Estimates for ideal, clean interfaces

Fm-3m Rh2P(110) on Pm-3m TlCl(110) by ML-r2SCAN+rVV10 (remark: this method failed a lab check: work of separation) => work of separation 1 J/m²
FeNi(001) covered by TaO2(110) by ML-r2SCAN+rVV10 => work of separation 2.3 J/m²
La2SiO5(010) covered by HfN(100) by ML-r2SCAN+rVV10 (remark: this method failed a lab check: work of separation) => work of separation 1.3 J/m²
FePt(001) covered by Zr5Te4(110) by ML-r2SCAN+rVV10 => work of separation 2.1 J/m²
As(0001) covered by Pd20Te7(11-20) by ML-r2SCAN+rVV10 => work of separation 1.1 J/m²
InAs(110) covered by NbPd3(101) by ML-r2SCAN+rVV10 (remark: this method failed a lab check: work of separation) => work of separation 2.5 J/m²
Fm-3m NdTe(100) on F-43m BN(100) by ML-r2SCAN+rVV10 (remark: this method failed a lab check: work of separation) => work of separation 2 J/m²
PdAs2(100) covered by VB(010) by ML-r2SCAN+rVV10 => work of separation 3.4 J/m²
Pmmn Cu3Sn(100) on I4/mmm TiGa3(101) by ML-r2SCAN+rVV10 => work of separation 2.5 J/m²
TaB(001) covered by Ta3B2(110) by ML-r2SCAN+rVV10 => work of separation 6.1 J/m²
Nb(110) on Nb2O5(100) (B-type pentoxide structure) by ML-r2SCAN+rVV10 (remark: this method failed a lab check: a work of adhesion's change between two substrates) => work of separation 3 J/m²
C2/m Pt3Si(11-1) on Im-3m Nb(100) by ML-r2SCAN+rVV10 => work of separation 4.7 J/m²